Machine-learning estimates, not calculations

Formula	Symmetry	Case	Method	Remark	Result
HfZrO4	Pc	Te interstitial [0], ordered ferroelectric	estimated r2SCAN	-	diffusion barrier 0.97 eV
beta-Ga2O3	-	interstitial Ga next to interstitial Li	surrogate HSE06	shallow levels aren't counted	distance of the +2/0 level below the conduction band 0.05 eV
wurtzite GaN	P63mc	extra, interstitial Be atom next to a N atom at an interstitial site	estimated HSE06	shallow levels aren't counted	+2/+1 charge-state transition energy above the VBM 0.95 eV
baddeleyite-type hafnium dioxide	-	pair made of vanadium at an interstitial site and hafnium-site calcium	ML-predicted HSE06 hybrid DFT	-	association energy (neutral pair from neutral constituents, positive if bound) 6.31 eV
diamond-cubic Ge	Fd-3m	Te substituting for Ge adjacent to a vacancy left by a missing Ge atom	ML-HSE06	-	binding energy of the -1 complex 2.42 eV
diamond cubic Si	Fd-3m	Si interstitial immediately neighbouring a single Na interstitial	estimated HSE06	-	binding energy with the Fermi level at the conduction band's bottom 1.23 eV
4H-SiC	P63mc	Si-on-C substitution directly beside the La-on-Si substitution	estimated HSE06	-	binding energy with the Fermi level at the valence band's top 2.62 eV
litharge-type SnO	-	+1 state of diffusing Cr interstitials	ML-estimated r2SCAN	-	migration energy 0.7 eV
wurtzite AlN	-	one C atom in place of a host N atom immediately neighbouring an extra C atom between lattice sites	ML-estimated HSE06	-	Fermi-level-dependent binding energy at mid-gap 2.16 eV
2H-WSe2	P63/mmc	C in place of one W atom next to a Ta_W substitution	ML-HSE06	-	binding energy when E_F lies at the valence band's top 0.37 eV
bulk 2H-WS2	-	Hf_W-V_S pair	ML-HSE06	shallow levels aren't counted	E_C − ε(0/-1) 1.38 eV
monoclinic ZrO2	-	Sr on Zr's site next to Ta on Zr's site	surrogate HSE06	-	defect-pair binding energy for Sr_Zr(0) + Ta_Zr(+1) + h⁺ → Sr_Zr–Ta_Zr(+2) 0.38 eV